Estimates from a network trained on simulations for possibly hypothetical materials:

* Zr4GeWO13 (#156): ML-r2SCAN shifted to the HSE06 gap long-wavelength index of refraction 2.1
* Pd3Pb3Se4S16 (P21212): ML-r2SCAN+rVV10 shifted to the HSE06 gap long-wavelength index of refraction 3.0
* CsIn4As3Se2 (#15): ML-r2SCAN+rVV10 shifted to the HSE06 gap long-wavelength index of refraction 2.9
* Si12H8N4S4Zn (#15): ML-r2SCAN+rVV10 shifted to the HSE06 gap long-wavelength index of refraction 2.3
* NaGeAsO4 (P21/m): ML-r2SCAN+U shifted to the HSE06 gap long-wavelength index of refraction 1.7
* CaCoSn2V3(PO4)6 (#1): ML-r2SCAN+U shifted to the HSE06 gap long-wavelength index of refraction 1.9
* Mg30ZnFeO32 (#123): ML-r2SCAN+U shifted to the HSE06 gap long-wavelength index of refraction 1.7
* YbHI (P4/nmm): ML-r2SCAN shifted to the HSE06 gap with spin–orbit coupling long-wavelength index of refraction 2.3
* BaCaSnS2O2 (#176): ML-r2SCAN+rVV10 shifted to the HSE06 gap long-wavelength index of refraction 2.1
* C15H18N4O2 (#2): ML-r2SCAN+rVV10 shifted to the HSE06 gap long-wavelength index of refraction 1.8
* GdAl(BO3)2 (R-3): ML-r2SCAN+U shifted to the HSE06 gap long-wavelength index of refraction 1.7
* K8CrCdNi3Cl21 (Pmn21): ML-r2SCAN+U+rVV10 shifted to the HSE06 gap long-wavelength index of refraction 2.0
* SbTePSeS (P2221): ML-r2SCAN+rVV10 shifted to the HSE06 gap long-wavelength index of refraction 3.2
* TiSn7Ge3MoO25 (#2): ML-r2SCAN shifted to the HSE06 gap long-wavelength index of refraction 2.1
* Sr2GeSe3 (#70): ML-r2SCAN+rVV10 shifted to the HSE06 gap long-wavelength index of refraction 2.5
* CsNbN2 (P1): ML-r2SCAN+rVV10 shifted to the HSE06 gap long-wavelength index of refraction 2.4
* C6H16Cl4N4Ge (Cmmm): ML-r2SCAN+rVV10 shifted to the HSE06 gap long-wavelength index of refraction 1.7
* HgSr(CO3)2 (#26): ML-r2SCAN shifted to the HSE06 gap long-wavelength index of refraction 1.8
* C2Li9N4O4PS (#1): ML-r2SCAN+rVV10 shifted to the HSE06 gap long-wavelength index of refraction 1.7
* SrCa2Mo3O12 (#161): ML-r2SCAN shifted to the HSE06 gap long-wavelength index of refraction 1.9
* S11H21YO6 (#2): ML-r2SCAN+rVV10 shifted to the HSE06 gap long-wavelength index of refraction 1.8
* GdLa3Fe4O12 (#6): ML-r2SCAN+U shifted to the HSE06 gap long-wavelength index of refraction 2.2
* NbFeBiAsO8 (#2): ML-r2SCAN shifted to the HSE06 gap long-wavelength index of refraction 2.3
* ordered ZnSn0.5Si0.5P2 (#82): ML-r2SCAN shifted to the HSE06 gap long-wavelength index of refraction 3.1